Predictions of a model fitted to DFT for real and hypothetical materials:

Ca(HF)(AsF<sub>6</sub>)<sub>2</sub> in #14, Cr-on-Ca substitution; ML-r2SCAN with HSE06 band edges (remark: further charges may be stable); transition level ε(0/1−) measured from the VBM: 7.2 eV
Ag<sub>2</sub>Ti<sub>4</sub>O<sub>9</sub> in #12, N-on-O substitution; ML-r2SCAN with HSE06 band edges (remark: further charges may be stable); transition level ε(1+/0) measured from the VBM: 0.5 eV
Mg<sub>2</sub>CoZn<sub>3</sub> in #150; ML-r2SCAN; estimated bandgap: 0.0 eV
Hf<sub>5</sub>Si<sub>3</sub>/Si (110) Schottky contact, with interfacial Ca; ML-r2SCAN; areal energy density of the interface: 0.7 J m⁻²
non-crystalline Zr<sub>0.72</sub>La<sub>0.28</sub>O<sub>1.86</sub>; ML-r2SCAN with HSE06's shift (remark: a learned potential made the glass; this method failed a lab check); estimated optical band gap E<sub>g</sub> from the Tauc plot: 5.2 eV
P4/mmm TiAlN2(001) [rock salt (100)] on Pm-3m Ca3BiN(110); ML-r2SCAN+rVV10 with HSE06 band edges (remark: this method failed a lab check); n-type Schottky barrier: 0.4 eV
ZnTi<sub>3</sub>C<sub>2</sub>N<sub>2</sub> in #166; ML-HSE06; estimated bandgap: 0.0 eV
crystalline Ni<sub>3</sub>Ir/a-ZrO<sub>2</sub> interface; ML-r2SCAN (remark: a learned potential made the glass); unrelaxed work of separation: 1.6 J m⁻²